Estimates, from a fitted model

# ML-estimated characteristic Debye temperature [kelvin]; ML-estimated mean atomic volume [Å³]; ML-estimated highest zone-center phonon frequency [wavenumbers]; ML-estimated volume modulus [GPa]
VSeRh: 287 15.4 280 140
GdCr4Sn8: 268 21 229 74
KSbRu: 188 28 276 30
NaCl₀.₉₅I₀.₀₅: 294 23 180 24
RbSiBiS₃.₈₈O₀.₁₂: 194 27 642 22
Gd₂ZnGe₂ (gadolinium zinc germanide): 297 22 235 80
Zr₅Si₂Sb₂: 330 20 370 120
Ba₂MnCuGe₂ (barium manganese copper germanide): 211 26 248 41
TbNi₂As₂ (terbium nickel arsenide): 309 15.7 288 110
Zr₂Al₃Fe₃Sb₄ (zirconium aluminum iron antimonide): 347 18.0 350 100
Lu₂PtSe₈ (lutetium platinum selenide): 192 24 242 45
Mn-Al-Pd compound MnAlPd₂: 275 14.6 261 140
Fe₂.₉₂Ge₁.₀₂Te₁.₈Si₀.₂ [P6₃/mmc]: 219 18.4 392 47
ordered Mg₁.₅Zn₀.₅Ni: 378 15.9 326 79
Ga-Bi-Pd compound Ga₁.₈₂Bi₀.₁₈Pd: 249 16.9 227 110
LaDyI₂O₈: 285 15.2 778 79
Mn₂Ga₆P₃ (manganese gallium phosphide): 327 17.1 360 78
B₂Pt₂Ta: 266 11.8 725 280
VZnSi (vanadium zinc silicide): 514 13.9 418 130
NbRh₂Si₂ (niobium rhodium silicide): 402 14.1 511 220
Sr2KIO6: 366 15.2 719 80
CdSiSb2 [I-42d]: 224 29 336 56
La₀.₈Ce₀.₂Ni₂B₂C: 481 11.8 962 170
SrNiS₂ (strontium nickel sulfide): 333 20 355 52